1. BiRhNb2 [P4/mmm]: ML-r2SCAN meta-GGA volume-specific absorption cross-section σ_abs/V of a small sphere in H₂O (700–1350 nm) 3.86 μm²/μm³
2. Au3InGaRh [P21/m, monoclinic]: ML-r2SCAN meta-GGA volume-specific absorption cross-section σ_abs/V of a small sphere in H₂O (700–1350 nm) 4.14 μm²/μm³
3. YHf2Cu4Ge4 [Immm]: ML-r2SCAN meta-GGA volume-specific absorption cross-section σ_abs/V of a small sphere in H₂O (700–1350 nm) 5.12 μm²/μm³
4. Mg3Sn2Bi [P4/mmm, tetragonal]: ML-r2SCAN meta-GGA volume-specific absorption cross-section σ_abs/V of a small sphere in H₂O (700–1350 nm) 1.98 μm²/μm³
5. Zr4FeTe2 [I4/mcm]: ML-r2SCAN meta-GGA volume-specific absorption cross-section σ_abs/V of a small sphere in H₂O (700–1350 nm) 5.10 μm²/μm³
6. Ru3Se8 [R-3, rhombohedral]: ML-r2SCAN+rVV10 volume-specific absorption cross-section σ_abs/V of a small sphere in H₂O (700–1350 nm) 3.63 μm²/μm³
7. Ge3Mo3C4 [Amm2, orthorhombic]: ML-r2SCAN meta-GGA volume-specific absorption cross-section σ_abs/V of a small sphere in H₂O (700–1350 nm) 3.96 μm²/μm³
8. Hf4NiAs [I422]: ML-r2SCAN meta-GGA volume-specific absorption cross-section σ_abs/V of a small sphere in H₂O (700–1350 nm) 5.15 μm²/μm³
9. Ba6Ni2P [C2/m, monoclinic]: ML-r2SCAN+rVV10 volume-specific absorption cross-section σ_abs/V of a small sphere in H₂O (700–1350 nm) 11.2 μm²/μm³
10. Ba3Ca4Ga4 [Immm, orthorhombic]: ML-r2SCAN meta-GGA volume-specific absorption cross-section σ_abs/V of a small sphere in H₂O (700–1350 nm) 6.81 μm²/μm³
11. SrMg28Al2Ga [Pmm2, orthorhombic]: ML-r2SCAN meta-GGA volume-specific absorption cross-section σ_abs/V of a small sphere in H₂O (700–1350 nm) 1.48 μm²/μm³
12. K3V3Ag4SF8 [P-62m, hexagonal]: ML-r2SCAN+U+rVV10 volume-specific absorption cross-section σ_abs/V of a small sphere in H₂O (700–1350 nm) 6.67 μm²/μm³
13. Ca2LaC18 [P4/mmm, tetragonal]: ML-r2SCAN meta-GGA volume-specific absorption cross-section σ_abs/V of a small sphere in H₂O (700–1350 nm) 14.0 μm²/μm³
14. La2MgPt9 [R-3m]: ML-r2SCAN meta-GGA volume-specific absorption cross-section σ_abs/V of a small sphere in H₂O (700–1350 nm) 4.19 μm²/μm³
15. HfRhCoAl [I-4m2]: ML-r2SCAN meta-GGA volume-specific absorption cross-section σ_abs/V of a small sphere in H₂O (700–1350 nm) 5.09 μm²/μm³
16. Ac4Pt3Te [P63/mmc, hexagonal]: ML-r2SCAN meta-GGA volume-specific absorption cross-section σ_abs/V of a small sphere in H₂O (700–1350 nm) 6.56 μm²/μm³
17. TaMn4Cu27 [R3m, rhombohedral]: ML-r2SCAN meta-GGA volume-specific absorption cross-section σ_abs/V of a small sphere in H₂O (700–1350 nm) 3.74 μm²/μm³
18. La5RhZn4 [P4/mmm, tetragonal]: ML-r2SCAN meta-GGA volume-specific absorption cross-section σ_abs/V of a small sphere in H₂O (700–1350 nm) 5.48 μm²/μm³
19. NdCAl4 [Pmma, orthorhombic]: ML-r2SCAN meta-GGA volume-specific absorption cross-section σ_abs/V of a small sphere in H₂O (700–1350 nm) 3.97 μm²/μm³
20. Pd2Al5 [Cccm]: ML-r2SCAN meta-GGA volume-specific absorption cross-section σ_abs/V of a small sphere in H₂O (700–1350 nm) 4.23 μm²/μm³
21. LaPd4Pt4 [I4/mmm]: ML-r2SCAN meta-GGA volume-specific absorption cross-section σ_abs/V of a small sphere in H₂O (700–1350 nm) 4.35 μm²/μm³
22. ordered Hf0.5Zr1.5Sn [P-4m2, tetragonal]: ML-r2SCAN meta-GGA volume-specific absorption cross-section σ_abs/V of a small sphere in H₂O (700–1350 nm) 5.30 μm²/μm³
23. Hf6CoRh2In [P4/mmm, tetragonal]: ML-r2SCAN meta-GGA volume-specific absorption cross-section σ_abs/V of a small sphere in H₂O (700–1350 nm) 5.15 μm²/μm³
24. LaCr6Si2 [P4/mmm]: ML-r2SCAN meta-GGA volume-specific absorption cross-section σ_abs/V of a small sphere in H₂O (700–1350 nm) 4.14 μm²/μm³
25. Tb2Al3Si2 [C2/m, monoclinic]: ML-r2SCAN meta-GGA volume-specific absorption cross-section σ_abs/V of a small sphere in H₂O (700–1350 nm) 4.32 μm²/μm³
26. Ni5Ga2Sn [I4/mmm]: ML-r2SCAN meta-GGA volume-specific absorption cross-section σ_abs/V of a small sphere in H₂O (700–1350 nm) 4.53 μm²/μm³
27. YPt2Zn [Cmcm, orthorhombic]: ML-r2SCAN meta-GGA volume-specific absorption cross-section σ_abs/V of a small sphere in H₂O (700–1350 nm) 4.93 μm²/μm³
28. GdPdZrP [Imm2, orthorhombic]: ML-r2SCAN meta-GGA volume-specific absorption cross-section σ_abs/V of a small sphere in H₂O (700–1350 nm) 6.30 μm²/μm³
29. Ca2AlSb6 [P-6]: ML-r2SCAN+rVV10 volume-specific absorption cross-section σ_abs/V of a small sphere in H₂O (700–1350 nm) 4.13 μm²/μm³
30. Hf6AlZn3Cu2Ag [P-1, triclinic]: ML-r2SCAN meta-GGA volume-specific absorption cross-section σ_abs/V of a small sphere in H₂O (700–1350 nm) 5.01 μm²/μm³
31. Y2InSn16 [R3m, rhombohedral]: ML-r2SCAN meta-GGA volume-specific absorption cross-section σ_abs/V of a small sphere in H₂O (700–1350 nm) 2.21 μm²/μm³
32. Sc2Ni3Ir [R-3m]: ML-r2SCAN meta-GGA volume-specific absorption cross-section σ_abs/V of a small sphere in H₂O (700–1350 nm) 3.85 μm²/μm³